Mg6Br2N3Cl (C2, no. 5) | ML-r2SCAN | bulk modulus B: 74 GPa
beta-caesium sulfate, (101) surface | ML-r2SCAN | surface energy σ: 0.28 J m-2
Ni3Pt12Zn (P4/mmm, no. 123) | ML-r2SCAN | enthalpy of formation: -0.15 eV per atom
Cu3Au(111)/ML SnO contact | ML-r2SCAN+rVV10 | W_ad (unrelaxed): 1.19 J m-2
diamond(110) contacted by NbPt2 | ML-r2SCAN with HSE06 band edges (remark: this method failed a lab check) | Φ_Bn: 4.29 eV
melt-quenched amorphous La23.9Si7.1Hf6.3O62.7 | ML-r2SCAN+rVV10 (remark: a learned potential made the glass) | density (d): 6.21 g cm⁻³
melt-quenched amorphous Sr22.3La20Si3.2O46.4N8.2 | ML-r2SCAN (remark: a learned potential made the glass) | ε(0): 20.0
C6H6Ga2O6 (C2/m, no. 12) | ML-r2SCAN and r2SCAN+rVV10 | ε_inf: 2.67
melt-quenched amorphous gallium-antimony-tellurium (6 at.% Ga, 30 at.% Sb and 64 at.% Te) | ML-r2SCAN+D3 (remark: a learned potential made the glass) | estimated band gap E_g excluding band-tail states: 0.97 eV
Fddd InOF(101) on Fm-3m PbS(110) | ML-r2SCAN+rVV10 (remark: this method failed a lab check) | work of separation: 0.70 J m-2
Ba3In2As4 (C2/c), Ba and In on each other's sites, charge: 0 | ML-r2SCAN+rVV10 | formation energy of a close antisite pair: 2.67 eV
Al0.0625Ga0.9375As0.5625Sb0.4375/GaSb0.375As0.625 interface on GaAs(110) | ML-HSE06+SOC (remark: this method failed a lab check) | valence band step from GaAs0.625Sb0.375 to Al0.0625Ga0.9375As0.5625Sb0.4375: 0.01 eV
amorphous Zn47Al37La9Ge7 oxide | ML-r2SCAN+rVV10 (remark: a learned potential made the glass) | Young's modulus: 101 GPa
AlAs/GaP0.125As0.875 interface on AlP(001) | ML-HSE06+SOC (remark: this method failed a lab check) | valence band step from GaAs0.875P0.125 to AlAs: -0.55 eV
Ga0.6875In0.3125P/Al0.0625In0.9375P interface on Ge(110) | ML-HSE06+SOC (remark: this method failed a lab check) | valence band step from In0.9375Al0.0625P to In0.3125Ga0.6875P: -0.15 eV
InGaP2(110) contacted by LaGa2 | ML-r2SCAN with HSE06 band edges (remark: this method failed a lab check) | Φ_Bn: 0.74 eV
scandium tantalate (C2/m, no. 12), Ta-site vacancy | ML-HSE06 (remark: further charges may be stable) | charge-state transition level (0/-) referenced to the VBM: 1.99 eV
InTe(110) [Fm-3m]/XeIF7(112) [I4/m] interface | ML-r2SCAN+rVV10 with HSE06 band edges (remark: this method failed a lab check) | Φ_Bn: 0.94 eV
Ag(001)/B-terminated MgB2(0001) | ML-r2SCAN+rVV10 (remark: this method failed a lab check) | work of separation: 2.72 J m-2
melt-quenched amorphous silver-indium-tellurium (18 at.% Ag, 12 at.% In and 70 at.% Te) | ML-r2SCAN+rVV10 (remark: a learned potential made the glass) | Young's modulus: 29.6 GPa
non-crystalline Zr0.55Mg0.45O1.55 | ML-r2SCAN+rVV10 (remark: a learned potential made the glass) | Young's modulus: 135 GPa
Ce2Mn2Pb4Se9O3 (P-3, no. 147), (10-11) surface, from the bulk band edges | ML-HSE06 | ionization potential: 5.54 eV
VRuTc2 (Fm-3m), (110) surface | ML-r2SCAN | surface energy σ: 2.79 J m-2
trifluoroborane (Cmcm, no. 63), (150) surface, from the bulk band edges | ML-r2SCAN | ionization potential: 10.75 eV